All values below are estimates from a machine-learned model of what the named method would give, not calculations or measurements. Some random noise has been added.

Turning to Agᵢ–Ga_N in disilicon dinitride oxide (Cmc2₁, no. 36), the ML-HSE binding energy (positive if they attract) (between neutral defects) amounts to 4.1 eV.
Modelling the fluorine adatom immediately neighbouring an extra nitrogen atom on the monolayer in monolayer molybdenum disulfide (remark: all defects neutral) with ML-HSE, one finds that the pairwise binding energy is 1.3 eV.
The table lists the ML-HSE defect-pair binding energy (all species neutral, positive for attraction) for a complex of chromium substituting for W and an added vanadium atom on top of the layer at nearest-neighbour separation in monolayer tungsten diselenide as about 2.5 eV.
The E_bind for neutral defects (isolated defects minus complex) obtained with ML-HSE for the (C_N–Bi_N) defect complex in sinoite (Si₂N₂O) is 1.77 eV.
At the ML-HSE level, the binding energy (positive if they attract) (between neutral defects) for the Ta(Ca)–V(Ca) center in CaF2 (Fm-3m, #225) is 7.5 eV.
This section concerns the Zr_i-Fe_Mg complex in MgO (magnesium monoxide), whose binding energy Eb (neutral defects, positive means attraction) in ML-HSE is 5.6 eV.
In this work, the binding energy (neutral pair from neutral constituents, positive if bound) for interstitial H paired with a Sb substitutional on Ti in anatase TiO2 at the ML-HSE level is 0.8 eV.
The pair binding energy for neutral defects (> 0 is attractive) obtained with ML-HSE for a zirconium–zinc defect pair (Zr(i)–Zn(i)) in HZO (Pc, ordered alloy phase) is -1.02 eV.
With exchange and correlation described by ML-HSE, the E_bind (neutral pair from neutral constituents, > 0 is attractive) for a F dopant on an O site complexed with a Pt dopant on a Cu site in copper oxide Cu₂O (Pn3̄m, #224) is 1.8 eV.
The binding energy (positive if they attract) (between neutral defects) obtained with ML-HSE for the chlorine–vacancy complex (Cl_i–v_As) in B3 AlAs is about 5.1 eV.
ML-HSE predicts the pair binding energy (energy cost of separating the pair) for neutral defects for P(Al)-Co(i) in zincblende AlAs to be 1.37 eV.
